{"compound": "Ge1 La2 Rb2 S3 Se5", "space_group": "P2_1/c, no. 14", "method": "ML-r2SCAN+rVV10", "effective mass of holes [mₑ]": 1.59}
{"compound": "Fe4 O12 Sb2 Sn1 V1", "space_group": "P-1, no. 2", "method": "ML-r2SCAN+U", "effective mass of holes [mₑ]": 17.7}
{"compound": "O16 Pt7 Sn1", "space_group": "Fd-3m, no. 227", "method": "ML-r2SCAN+U", "effective mass of holes [mₑ]": 5.5}
{"compound": "Cu2 Hf1 Na2 S4", "space_group": "C2/m, no. 12", "method": "ML-r2SCAN+rVV10", "effective mass of holes [mₑ]": 0.79}
{"compound": "F5 O2 Pb1", "space_group": "P-1, no. 2", "method": "ML-r2SCAN+rVV10", "effective mass of holes [mₑ]": 14.3}
{"compound": "Rb2Li2GeO4", "space_group": "P-1", "method": "ML-DFT-r2SCAN", "effective mass of holes [mₑ]": 7.3}
{"compound": "U(PO4)F", "space_group": "Pnma", "method": "ML-r2SCAN+U", "effective mass of holes [mₑ]": 16.0}
{"compound": "C12H26I2N2O2", "space_group": "P-1, no. 2", "method": "ML-r2SCAN+rVV10", "effective mass of holes [mₑ]": 6.6}
{"compound": "Zn2BeCdS4", "space_group": "I-42m", "method": "ML-DFT-r2SCAN", "effective mass of holes [mₑ]": 0.85}
{"compound": "Ba1 F16 H4 Sb2", "space_group": "P-1, no. 2", "method": "ML-r2SCAN+rVV10", "effective mass of holes [mₑ]": 24.4}
{"compound": "Gd2 Ni1 O6 Ti1", "space_group": "R3, no. 146", "method": "ML-r2SCAN+U", "effective mass of holes [mₑ]": 6.1}
{"compound": "Cs1 Dy1 O8 S2", "space_group": "Pnna, no. 52", "method": "ML-DFT-r2SCAN", "effective mass of holes [mₑ]": 10.1}